{"compound": "orthorhombic Na₃FeN₂", "space_group": "Ibam", "system": "for T = 300 K", "method": "ML-DFT-r2SCAN", "κ_lat without phonon-isotope scattering [W/mK]": 6}
{"compound": "orthorhombic CsAg₂I₃", "space_group": "Pnma", "method": "ML-DFT-r2SCAN", "estimated band-gap energy [eV]": 2.7}
{"compound": "tetragonal Hf₃IrPdPt₂", "space_group": "I4/m", "method": "ML-PBEsol with spin–orbit coupling", "electrical resistivity at 300 K [uOhm cm]": 35}
{"compound": "Mo(110)/Pd-terminated delafossite-structured PdCoO₂(0001)", "method": "ML-r2SCAN+rVV10", "remark": "this method failed a lab check", "work of interfacial separation per unit area [J/m²]": 5.7}
{"compound": "In impurity in Ru at T = 750 K", "method": "ML-DFT-r2SCAN", "Gibbs energy of GB segregation [eV]": -0.7}
{"compound": "tetragonal Nb₃Tc", "space_group": "P4/mmm", "system": "(2 1 0) facet", "method": "ML-DFT-r2SCAN", "work function φ [eV]": 3.9}
{"compound": "a-Y₂₁.₄Si₁₅.₅O₆₃.₁", "method": "ML-r2SCAN+rVV10", "remark": "a learned potential made the glass", "ΔE_form [eV per atom]": -3.5}
{"compound": "Hg₀.₀₆₂₅Zn₀.₉₃₇₅S₀.₈₇₅Se₀.₁₂₅/AlGaAs (75% Al) on a (001) GaAs substrate", "method": "ML-HSE06 with spin–orbit coupling", "remark": "this method failed a lab check", "valence band offset ΔE_v (positive if lower in Al₀.₇₅Ga₀.₂₅As) [eV]": -0.9}
{"compound": "hexagonal CaLaMn₅Fe₃Ge₇", "space_group": "P6₃/mcm", "system": "(0001) facet", "method": "ML-DFT-r2SCAN", "E_surf [J/m²]": 1.3}
{"compound": "In₀.₆₈₇₅Al₀.₀₆₂₅Ga₀.₂₅As/InAlAs (75% In) on a (001) InP substrate", "method": "ML-HSE06 with spin–orbit coupling", "remark": "this method failed a lab check", "valence band offset ΔE_v (positive if lower in In₀.₇₅Al₀.₂₅As) [eV]": 0.1}
{"compound": "tetragonal Ag₈Te", "space_group": "I4/mmm", "system": "Ag_Te–Te_Ag double antisite, charge: 0", "method": "ML-r2SCAN+rVV10", "total energy change on exchanging the positions of two nearby atoms [eV]": 0.6}
{"compound": "monoclinic Mg₃Al₆Si₄Ge₅As₁₃", "space_group": "C2/c", "method": "ML-DFT-r2SCAN", "high-frequency dielectric constant": 11}
{"compound": "BaCdAs4O12", "space_group": "P42/mnm", "method": "ML-DFT-r2SCAN", "bulk modulus B_0 [GPa]": 134}
{"compound": "LuS(100)/CoAsS(010) junction", "method": "ML-r2SCAN+rVV10", "remark": "this method failed a lab check", "interface separation energy [J/m²]": 1.9}
{"compound": "ScZnGe2", "space_group": "P4/mmm", "method": "ML-DFT-r2SCAN", "free-carrier plasma frequency [eV]": 7.5}
{"compound": "CuAu(101) on LaPO4(001) (monazite structure)", "method": "ML-r2SCAN+rVV10", "remark": "this method failed a lab check", "work of interfacial separation per unit area [J/m²]": 0.7}
{"compound": "InGeSe", "space_group": "Pnma", "method": "ML-r2SCAN+rVV10, over all directions", "electron effective mass m* [m_e]": 0.11}
{"compound": "hexagonal KGa₅", "space_group": "P6/mmm", "method": "ML-DFT-PBEsol", "electrical resistivity at 300 K [uOhm cm]": 25}
{"compound": "tetragonal AgCd₂AlO₄", "space_group": "I4̄2m", "system": "(0 0 1) facet", "method": "ML-DFT-r2SCAN", "E_surf [J/m²]": 1.1}
{"compound": "amorphous germanium-arsenic-tellurium-selenium (30 at.% Ge, 18 at.% As, 19 at.% Te and 33 at.% Se)", "method": "ML-r2SCAN+rVV10", "remark": "a learned potential made the glass", "elastic modulus [GPa]": 22}
{"compound": "amorphous Ti0.9Ge0.1O2 on GaN", "method": "ML-r2SCAN with hybrid band edges", "remark": "a learned potential made the glass; this method failed a lab check", "conduction-band offset ΔE_c (Ti₀.₉Ge₀.₁O₂ relative to GaN) [eV]": 0.7}
{"compound": "tetragonal Li₂SrCl₄", "space_group": "I4̄2d", "method": "ML-DFT-r2SCAN", "estimated band-gap energy [eV]": 6.4}
{"compound": "YC2 on diamond(111)", "method": "ML-r2SCAN with HSE06 band edges", "remark": "this method failed a lab check", "electron barrier height [eV]": 4.2}
{"compound": "MgEr on AlN(0001)", "method": "ML-DFT-r2SCAN", "interfacial energy γ [J/m²]": 1.0}